{"compound": "FrIn5S8", "space_group": "F-43m", "method": "ML-DFT-r2SCAN", "isotopically pure average lattice thermal conductivity at 300 K (r2SCAN, BTE) [W/m-K]": 1.4}
{"compound": "Y8AuIn7O24", "space_group": "P-1", "method": "ML-DFT-r2SCAN", "isotopically pure average lattice thermal conductivity at 300 K (r2SCAN, BTE) [W/m-K]": 4}
{"compound": "Pb2UO2(AsO4)2", "space_group": "P-1", "system": "calculated at 300 K", "method": "ML-DFT-r2SCAN", "isotope-pure lattice thermal conductivity (LTC) [W/m-K]": 1.1}
{"compound": "EuCl2", "space_group": "I4/m", "system": "calculated at 300 K", "method": "ML-r2SCAN+rVV10", "isotope-pure lattice thermal conductivity (LTC) [W/m-K]": 1.1}
{"compound": "CoAg3SbAs3S7", "space_group": "P31c", "system": "at 300 K", "method": "ML-DFT-r2SCAN", "isotope-pure lattice thermal conductivity (LTC) [W/m-K]": 0.7}
{"compound": "RbNaSiS3", "space_group": "P-1", "method": "ML-r2SCAN+rVV10", "isotopically pure average lattice thermal conductivity at 300 K (r2SCAN, BTE) [W/m-K]": 0.8}
{"compound": "SrMg2MoN4", "space_group": "Pmn21", "system": "at 300 K", "method": "ML-DFT-r2SCAN", "isotope-pure lattice thermal conductivity (LTC) [W/m-K]": 9}
{"compound": "CuCdGaTe3", "space_group": "Cm", "system": "calculated at 300 K", "method": "ML-r2SCAN+rVV10", "isotope-pure lattice thermal conductivity (LTC) [W/m-K]": 6}
{"compound": "ordered Ga0.75In1.25Po3", "space_group": "R3", "system": "temperature: 300", "method": "ML-DFT-r2SCAN", "isotopically pure average lattice thermal conductivity at 300 K (r2SCAN, BTE) [W/m-K]": 0.8}
{"compound": "TlLaSe2", "space_group": "R-3m", "system": "calculated at 300 K", "method": "ML-r2SCAN+rVV10", "isotope-pure lattice thermal conductivity (LTC) [W/m-K]": 1.3}
{"compound": "La2S3", "space_group": "R-3c", "system": "temperature: 300", "method": "ML-DFT-r2SCAN", "isotopically pure average lattice thermal conductivity at 300 K (r2SCAN, BTE) [W/m-K]": 3}
{"compound": "SrZnCd2Te2Se2", "space_group": "P21", "method": "ML-r2SCAN+rVV10", "isotopically pure average lattice thermal conductivity at 300 K (r2SCAN, BTE) [W/m-K]": 0.9}
{"compound": "PtSe2", "space_group": "R-3m", "system": "calculated at 300 K", "method": "ML-r2SCAN+rVV10", "isotope-pure lattice thermal conductivity (LTC) [W/m-K]": 47}
{"compound": "ordered Rb1.5K1.5Bi", "space_group": "P3m1", "system": "calculated at 300 K", "method": "ML-DFT-r2SCAN", "isotope-pure lattice thermal conductivity (LTC) [W/m-K]": 0.4}
{"compound": "breathing pyrochlore CuInCr4Se8", "system": "calculated at 300 K", "method": "ML-r2SCAN+rVV10", "isotope-pure lattice thermal conductivity (LTC) [W/m-K]": 9}
{"compound": "CoScTeO6", "space_group": "P312", "system": "calculated at 300 K", "method": "ML-r2SCAN+U", "isotope-pure lattice thermal conductivity (LTC) [W/m-K]": 19}
{"compound": "CsSb6As5", "space_group": "C2/m", "system": "temperature: 300", "method": "ML-DFT-r2SCAN", "isotopically pure average lattice thermal conductivity at 300 K (r2SCAN, BTE) [W/m-K]": 1.0}
{"compound": "CdZnSbAs", "space_group": "P21/c", "system": "temperature: 300", "method": "ML-DFT-r2SCAN", "isotopically pure average lattice thermal conductivity at 300 K (r2SCAN, BTE) [W/m-K]": 1.2}
{"compound": "LiMgAgSnSe4", "space_group": "P21", "method": "ML-r2SCAN+rVV10", "isotopically pure average lattice thermal conductivity at 300 K (r2SCAN, BTE) [W/m-K]": 1.3}
{"compound": "Na2ZrS3", "space_group": "P21/m", "system": "calculated at 300 K", "method": "ML-r2SCAN+rVV10", "isotope-pure lattice thermal conductivity (LTC) [W/m-K]": 2.1}
{"compound": "Sr2BiInS5", "space_group": "Cmc21", "system": "calculated at 300 K", "method": "ML-DFT-r2SCAN", "isotope-pure lattice thermal conductivity (LTC) [W/m-K]": 1.4}
{"compound": "Rb2LiVO4", "space_group": "Fddd", "system": "at 300 K", "method": "ML-r2SCAN+rVV10", "isotope-pure lattice thermal conductivity (LTC) [W/m-K]": 0.9}
{"compound": "Ca2RhTaO6", "space_group": "P21/c", "system": "calculated at 300 K", "method": "ML-DFT-r2SCAN", "isotope-pure lattice thermal conductivity (LTC) [W/m-K]": 7}
{"compound": "Cs2K2RbPu3TlF18", "space_group": "C2/m", "system": "at 300 K", "method": "ML-r2SCAN+U", "isotope-pure lattice thermal conductivity (LTC) [W/m-K]": 0.6}